Estimates, from a fitted model

For each compound: ML-estimated compression modulus [gigapascals]; ML-estimated heat conductivity [W/mK]; ML-estimated Young modulus [GPa]; ML-estimated formation enthalpy [eV/atom]; ML-estimated Debye temperature [kelvin]
Zn5Ge2TeSe8: 45.8 2.1 62 -0.63 245
intermetallic Fe0.52Mn0.48: 133 25 207 -0.03 443
PtSi2 (platinum silicide): 171 30 188 -0.44 361
As2 Ba1 H2 O6: 37.5 1.6 51 -1.77 288
CeFeSb3 (cerium iron antimonide): 77 1.4 104 -0.59 237
Y0.05Ho1.95Si3Rh: 111 11 173 -0.95 385
intermetallic HfInPt2: 181 15 112 -0.92 198
Cr3 Na2 Ni2 O12: 53 3.3 77 -1.73 413
HgSe0.45S0.55 (F-43m): 58 1.0 40.9 -0.22 153
Ru0.96Ir0.04O2: 279 30 274 -1.07 566
Rb4SrI6 (rubidium strontium iodide): 11.7 0.70 14.7 -1.79 112
NiGa2Te4 (nickel gallium telluride): 33.9 2.4 47.1 -0.40 186
intermetallic Ti0.48Zr0.52: 93 19 95 -0.04 293
KEu2Sn2F15 (potassium europium tin fluoride): 33.3 1.9 48.7 -3.35 257
DyMgO3 (dysprosium magnesium oxide) (Pnma): 157 4.8 209 -3.36 509
S6Ru1.3P1.7: 28.6 8 47.5 -0.43 256
Zn0.8Fe0.2Se: 60 3.8 68 -0.76 259
intermetallic TiGa12: 69 22 81 -0.16 260
intermetallic Sr3Ca3Fe2Sn4: 42.5 1.4 62 -0.54 232
EuIrO3: 198 6.6 189 -2.14 354
HoWSi2 (Pnma): 152 11 215 -0.60 372
VWN4 (vanadium tungsten nitride): 136 14 178 -0.36 438
Sr24Ge136 (strontium germanide): 58 6.0 82 -0.23 278
BaGd2Al2O7: 155 2.7 227 -3.62 506
Ba2 Ni1 O2 Se2 Sr2: 51 1.4 70 -2.26 226
F1 Li1 Mn1 O4 S1: 59 1.9 71 -2.17 448
TaNbIn2O8 (tantalum niobium indium oxide): 185 3.6 192 -2.60 449
YbGa12Fe4 (Im-3): 102 6.8 156 -0.26 345
Cl5 Cs6 Ga1 O2: 19.1 0.40 20.5 -2.06 142
HgS0.99O0.01: 22.4 0.9 34.6 -0.28 137
Y5Te2MoSN5: 88 3.5 111 -1.64 318
intermetallic TbGa4: 75 21 94 -0.47 283